Estimates, from a fitted model

Columns: ML-estimated optical refractive index; ML-estimated static dielectric constant ε_s; ML-estimated heat of formation [eV/atom]; ML-estimated band gap [eV]
Cd4P3Rb: 3.51, 17, -0.30, 1.06
CsO12P4Sm: 1.61, 6.9, -2.78, 7.21
Cu2Li2S5Se: 2.82, 12, -0.58, 1.42
F21Fe5Na3Rb3: 1.46, 7.4, -2.79, 3.66
B2CaO6Zr: 1.81, 12, -3.24, 5.99
Ag2TeCl6: 2.06, 10, -0.66, 2.71
ZnRuPbF8: 1.65, 9, -2.24, 2.51
GeFePbSe2O8: 2.05, 16, -1.30, 2.70
Ba2MgV2(H2S5)2: 2.36, 11, -1.11, 1.57
CCl2O3Sr2: 1.66, 8, -2.64, 6.07
BrCl2F7Sr2: 1.48, 6.4, -2.43, 4.27
Li6O4Sr: 1.71, 10, -2.23, 6.31
Zr0.77Ga0.23O1.893: 2.15, 21, -3.45, 5.13
BaCo2(SbO4)2·H2O: 1.90, 12, -1.74, 2.37
B2O13P3Rb3Tl2 (P2_1/c, No. 14): 1.66, 10, -2.37, 4.66
Fe3Sr0.8Pb3.2FO8 (P4/mmm): 2.55, 50, -1.77, 2.12